Properties predicted by machine learning for materials that may not exist.

When amorphous Hf0.7Ta0.3O2.15 on monolayer MoTe2 is calculated with ML-r2SCAN with hybrid band edges (remark: a learned potential made the glass; this method failed a lab check), the conduction-band offset (insulator minus the semiconductor) is 1.24 eV.
We ran ML-r2SCAN with hybrid band edges on the 4H-SiC/amorphous LuNO4 interface (remark: a learned potential made the glass; this method failed a lab check) and found that its conduction-band offset (insulator minus the semiconductor) is 0.75 eV.
We ran ML-r2SCAN with hybrid band edges on the ML MoSe2/amorphous TixGe1−xO2 (x = 0.6) interface (remark: a learned potential made the glass; this method failed a lab check) and found that its conduction-band offset (insulator minus the semiconductor) is 0.45 eV.
When the SiGe/amorphous Zn0.8Ti0.2O1.2 interface is calculated with ML-r2SCAN with hybrid band edges (remark: a learned potential made the glass; this method failed a lab check), the conduction-band offset (insulator minus the semiconductor) is 0.16 eV.